Properties predicted by machine learning for known or invented materials

[ML-r2SCAN] GdHfAlVCo2 (C2): bulk modulus = 117 GPa
[ML-G0W0 with spin-orbit coupling] BiPuAl₂O₈ (P2/c): predicted band gap = 2.32 eV
[ML-RPBE] Ga₃CuSc₄(010) slab (Pmm2): adsorption energy of C by RPBE = 1.56 eV
[ML-r2SCAN+rVV10 with HSE06 band edges] antiperovskite Ti₃AlC(100)/monoclinic Sr₂B₂O₅(001) interface (remark: this method failed a lab check): electron barrier = 1.33 eV
[ML-HSE06 with spin–orbit coupling] interface of In₀.₆₈₇₅Ga₀.₃₁₂₅As₀.₁₈₇₅P₀.₈₁₂₅ with AlSb₀.₆₂₅As₀.₃₇₅ grown on InP(001) (remark: this method failed a lab check): electron barrier from the first layer into the second = 0.62 eV
[ML-r2SCAN] La₃Sb₂Te(110) slab (I4/mmm): work function = 3.09 eV
[ML-r2SCAN+rVV10] cubic LaPt₂(110) on a rhombohedral BiAlO₃(112̄0) substrate (remark: this method failed a lab check): work of separation = 2.59 J/m²
[ML-r2SCAN+rVV10 with HSE06 band edges] Pnnm PtO2(110) on I-42d SiO2(110), fit 2: valence offset (film less substrate) = 1.50 eV